# A fitted model's guesses for real and hypothetical materials

Calculations on AgAl3As2Se2 (P-4m2) with ML-DFT-HSE06 yield an electronic permittivity of 6.80.
Calculations on RhPCl2 (P3m1) with ML-DFT-HSE06 yield an estimated band gap of 2.83 eV.
With ML-r2SCAN with HSE06 band edges, we obtain for C on O's site in Tm2O3 (C2/m) (remark: further charges may be stable; 4f levels left out) a transition level above valence band (0/-1) of 2.90 eV.
Calculations on Mn29Zn3Cr3Ga18Rh3 (F-43m) with ML-DFT-r2SCAN yield a plasma frequency of 2.18 eV.
Calculations on a neutral Sn-site vacancy in Y3PdIn3Sn2 (P-62m) (at the Sn-rich extreme) with ML-DFT-r2SCAN yield a formation energy of 1.05 eV.
With ML-DFT-r2SCAN, we obtain for the Ge–Ga exchange defect in GaGe3 (P-4m2) (charge: 0) an energy to exchange two nearby atoms of 0.18 eV.
Calculations on V5TeSb2 (Pnma) with ML-DFT-r2SCAN yield a shear modulus of 52 GPa.
Calculations on the (20-21) surface of Sc3Zr3FeSb2 (P-62m) with ML-DFT-r2SCAN yield a work function of 3.51 eV.
With ML-r2SCAN with HSE06 band edges, we obtain for H in an interstitial position in YPdSb (F-43m) (remark: further charges may be stable) a transition level above valence band (0/-1) of 0.05 eV.
Calculations on the (116) surface of CsYAl4CTe2Se4 (I-4m2) with ML-DFT-r2SCAN yield an ionization potential of 5.27 eV.
Calculations on the (311) surface of CrN (Fm-3m) (from the bulk band edges) with ML-DFT-r2SCAN yield an ionization potential of 4.40 eV.
Calculations on K2YGaBr6 (R3) with ML-HSE06 with spin-orbit coupling where it matters, averaged at 300 K, over all directions yield a mean hole mass in HSE06 of 1.38 mₑ.
Calculations on Rb2AgVSe4 (Fddd) (for T = 300 K) with ML-r2SCAN+rVV10 yield an isotopically pure lattice thermal conductivity of 0.43 W/(m K).
Calculations on glassy Hf0.73Sc0.27O0.82N0.7 with ML-r2SCAN with HSE06's shift (remark: a learned potential made the glass; this method failed a lab check) yield an estimated Tauc gap of 3.29 eV.
With ML-r2SCAN, quasi-harmonic to first order, we obtain for Nd4SmN4 (C2/m) a mean linear thermal expansion at 300 K by r2SCAN of 8.0 10⁻⁶/K.
With ML-r2SCAN+rVV10, we obtain for I4/m Ti5Se4(100) on an I4_1/amd CaCrO4(110) substrate (remark: this method failed a lab check) a work of separation of 1.19 J/m².